ML-HSE06 + spin-orbit coupling gives the InAs0.0625P0.9375–In0.875Al0.125P heterointerface grown on InP(001) (remark: this method failed a lab check) an electron barrier from the first layer into the second of 0.20 eV.
ML-r2SCAN gives Dy2BiSe (Pmmn) a bulk modulus of 70 GPa.
ML-r2SCAN+rVV10 gives F-43m TiNiSn(100) on F-43m CdSe(110) (remark: this method failed a lab check) a work of separation of 1.67 J/m².
ML-r2SCAN+rVV10 predicts that a two-layer Sr2N slab (remark: this method failed a lab check) has a work of separation of 0.469 J/m².
ML-r2SCAN predicts that Pt3Ga on top of GaP(001) has an interface energy of 0.35 J/m².
ML-r2SCAN predicts that SiO2 with a Pb3Sb metal gate (remark: a learned potential made the glass; this method failed a lab check) has an effective work function of 3.90 eV.
ML-r2SCAN predicts that intermetallic MgHfRh2 (R3) has a shear modulus of 66 GPa.
ML-RPBE gives the (1-10) face of intermetallic Sm3Al6Cu12Au8 (P1) an adsorption energy of S by RPBE of -1.93 eV.